Output of a DFT surrogate for materials that may not exist (not simulated directly).

We ran an ML model of a learned potential on amorphous Si0.95Ti0.05O1.61N0.26 and found that its mass density ρm is 2.4 g/cm³. We ran ML-r2SCAN+rVV10 on the C_N–N_C double antisite in triclinic MgHC4N9 (P-1, no. 2) (charge: 0) and found that its site-exchange energy for two neighboring atoms is 1.0 eV. We ran ML-r²SCAN on monoclinic ordered K0.75Rb2.25LiPdO4(001) surface (P21, no. 4) and found that its E_vac − E_VBM is 2.3 eV. We ran ML-r²SCAN on amorphous HfO2 with a GaSr metal gate (remark: a learned potential made the glass) and found that its unrelaxed work of separation is 2.3 J m-2. We ran ML-HSE06 + SOC on the InAs1−xSbx (x = 0.25)–ZnTe heterointerface, coherently strained to (110)-oriented Ge (remark: this method failed a lab check) and found that its band offset CBM(second layer) − CBM(first layer) is 1.1 eV. We ran ML-HSE06 on orthorhombic CsKPaF7 (Cmmm, no. 65) and found that its high-frequency dielectric constant is 2.1. We ran ML-r²SCAN on the a-SiO2/a-HfO2 heterostructure with a ternary oxide interlayer of 75 cation% Sc and 25 cation% Ce (remark: a learned potential made the glass; this method failed a lab check; the HfO2 is largely crystalline) and found that its change in threshold voltage is -0.30 V. We ran ML-HSE06 on orthorhombic TlCrC4O8 (Cmcm, no. 63) and found that its predicted band gap is 4.4 eV. We ran ML-r²SCAN on a dilute Ca solute in Rh (P63/mmc) and found that its heat of solution ΔH_sol from the pure element is 0.4 eV. We ran ML-r²SCAN on tetragonal MnAu6In (P4/mmm, no. 123) and found that its shear modulus is 19 GPa. We ran an ML model of a dielectric-dependent hybrid + SOC on the β-(AlxGa1−x)2O3 (x = 0.75)–β-AlInxGa1−xO3 (x = 0.25) heterointerface, coherently strained to (001)-oriented β-Ga2O3 (remark: this method failed a lab check) and found that its band offset CBM(second layer) − CBM(first layer) is -0.7 eV. When Au in the Ni matrix (T = 550 K) is calculated with ML-r²SCAN, the grain boundary segregation free energy is -0.6 eV.